ML-r2SCAN meta-GGA gives a-SiAlOxNy (Si:Al = 76:24, O:N = 80:20) (remark: a learned potential made the glass) a total dielectric constant (electronic + ionic) of 5.5.
ML-r2SCAN meta-GGA predicts that GaFe2Cu (R-3m) has a free-carrier plasma frequency of 5.9 eV.
ML-r2SCAN meta-GGA gives MgFe2In2 (P-3m1) a free-carrier plasma frequency of 4.1 eV.
ML-r2SCAN meta-GGA predicts that a-Si–C (65 at.% Si and 35 at.% C, 1.839 g/cc) (remark: a learned potential made the glass) has a total dielectric constant (electronic + ionic) of 13.
ML-r2SCAN meta-GGA predicts that a (1 0 1)-oriented surface of BeAs2 (P43212) (from the bulk band edges) has a VBM depth below vacuum of 5.4 eV.
ML-r2SCAN meta-GGA gives CoIr7 (P-6m2) an average linear thermal expansion coefficient at 300 K of 7 10⁻⁶/K.
ML-r2SCAN with HSE06 band edges gives a dysprosium-for-cadmium substitution in Cd5ZrHf4O15 (Cmm2) (remark: further charges may be stable; 4f levels left out) an E(+/0) - E_VBM of 3.8 eV.
ML-HSE06 hybrid DFT gives YInTeO6 (P-31c) a predicted band gap Eg of 4.6 eV.
ML-r2SCAN meta-GGA predicts that the (001) surface of CaO2 (I4/mmm) has a surface energy per unit area of 0.4 J/m^2.
ML-r2SCAN+rVV10 predicts that a (21-31)-oriented surface of Na4RaSb2 (R-3m) has a VBM depth below vacuum of 2.9 eV.
ML-HSE06 + SOC gives VP2Se6 (P1) an effective mass of electrons of 2.2 mₑ.
ML-r2SCAN meta-GGA gives Li2ScIn2 (R-3m) a rigidity modulus of 28 GPa.
ML-r2SCAN meta-GGA gives a (2 0 -1)-oriented surface of Ca3Pt3Si (C2/m) a r²SCAN ΔE_ads(S) of -2.4 eV.
ML-r2SCAN with HSE06 band edges predicts that the platinum silicide/H-terminated diamond(100) contact (remark: this method failed a lab check) has an n-type SBH of 4.9 eV.
ML-HSE06 hybrid DFT predicts that a silicon-for-calcium substitution in CaB4S7 (Pmn21) (remark: further charges may be stable) has an E(+/0) - E_VBM of 0.9 eV.
ML-r2SCAN meta-GGA gives a (1 0 0)-oriented surface of Mn3AgB2 (Fmm2) a surface energy per unit area of 1.8 J/m^2.